# Surrogate-model predictions for known or invented materials (not first-principles results)

Crystal & Space group & Method & N(E$_{F}$) including spin-orbit coupling [per eV per atom] \\
\hline
Ti$_{2}$Au$_{9}$Sb & P4/mmm & ML-r2SCAN meta-GGA & 0.498 \\
Y$_{2}$Mg$_{4}$IrCu & Amm2 & ML-r2SCAN meta-GGA & 0.566 \\
Zr$_{5}$MnGe$_{3}$ & P6$_{3}$/mcm & ML-r2SCAN meta-GGA & 0.65 \\
Hf$_{4}$CoGa$_{8}$ & P$\bar{6}$2c & ML-r2SCAN meta-GGA & 0.345 \\